Rough figures, taken from calculations and perturbed at random.

Result for Mg in place of Ga or In at the interface of In0.5Ga0.5As on InP(001) (0.72×10¹⁴ per cm²), approximate r2SCAN level, interfacial segregation energy relative to bulk In₀.₅Ga₀.₅As: about 0.04 eV.
The predicted transition level ε(+1/0) measured from the VBM for the complex formed by a Be dopant on a Si site and a Mg dopant on a Si site in 4H-SiC (remark: at or just beyond a band edge in HSE06), using approximate HSE06, is about 0.46 eV.
Modelling substitutional N on the As site at the In₀.₅Al₀.₅As/In₀.₅Ga₀.₅As(001) interface (sheet concentration of 1.44×10¹⁴ atoms/cm²) with approximate r2SCAN, one finds that the change in the band discontinuities ΔE_v and ΔE_c (In₀.₅Al₀.₅As minus In₀.₅Ga₀.₅As) is about 0.02 eV.
Evaluating the three-dimensional migration energy for vacancy-mediated Se diffusion on the P sublattice in InP (q=0) with approximate HSE06 gives about 2.47 eV.
For I4/mcm Ba3TiS5(001) on I-42d MgGeAs2(001), the conduction band discontinuity ΔE_c (positive if higher in Ba₃TiS₅) expected from approximate r²SCAN+rVV10 with HSE06 band edges is 0.8 eV.
[approximate r2SCAN] The binding energy of the solute-vacancy pair (positive when bound) for vacancy-mediated vanadium diffusion on the Ta sublattice in Ta (Im3̄m, bcc) is 0.20 eV.
In this work, the segregation energy normalised per defect for a Σ9(114) grain boundary in Mo with O at interstitial sites 1 and 3 at the approximate r²SCAN (VASP, on a learned potential's structure, cutoff ev: 450, mesh ang: 32, semicore: True) level is about -1.89 eV.
Note that the approximate r²SCAN+rVV10 work of separation W_sep for C2/m ZnV2O6(10-1) on R-3c ZnCO3(10-14) is about 0.5 J/m^2.
